ML estimates for known or invented materials

Cs<sub>2</sub>ZrAs<sub>2</sub>S<sub>6</sub> (space group P-3, trigonal) by ML-r²SCAN+rVV10 => zero-point energy 32.3 meV atom⁻¹